Formula & Space group & Functional & Remark & Result \\
\hline
Cl$_{4}$H$_{2}$O$_{2}$Rb$_{2}$Se & Cmc2$_{1}$, orthorhombic & ML-r2SCAN & - & F$_{vib}$ including zero-point energy at 50 K 79.8 meV atom⁻¹ \\
CsSmTa2O7 & P4/mmm & ML-r2SCAN & 4f levels left out & estimated hydrostatic deformation potential of the gap (dE_g/dlnV) -0.72 eV \\
Zr2MnIn3Cu3 & Imma & ML-r2SCAN & - & maximum sphere-projected spin moment 3.67 Bohr magnetons \\
Cu$_{3}$NiO$_{6}$ & R$\bar{3}$, rhombohedral & ML-r²SCAN+U & - & spin polarization P of the electric current 28 % \\
C$_{2}$ZnZr$_{4}$ & Cmcm, orthorhombic & ML-r2SCAN & - & optical dielectric constant (real part, 633 nm) 3.4 \\
Cs$_{2}$H$_{6}$IrK & P$\bar{3}$, trigonal & ML-r²SCAN + SOC & - & spin-splitting coefficient α for conduction electrons 0.0000 eV Å \\
MnFe5Ti6 & Cmmm & ML-r2SCAN & - & site magnetic moment (max.) 1.28 Bohr magnetons \\
CrH$_{22}$C$_{19}$N$_{6}$O$_{6}$ & P2/c, monoclinic & ML-r²SCAN+rVV10 shifted to the HSE06 gap & - & estimated onset–gap separation (E$_{onset}$ − E$_{gap}$) 0.062 eV \\